Machine-learning estimates, not calculations

film of BiAlO3(11-20) [R3c] on KErS2(0001) [R-3m]; ML-r2SCAN+rVV10; work of interfacial separation: 0.46 J m-2
film of CuTe(001) [Pmmn] on NaInS2(10-11) [R-3m]; ML-r2SCAN+rVV10 (remark: this method failed a lab check: work of separation); work of interfacial separation: 0.23 J m-2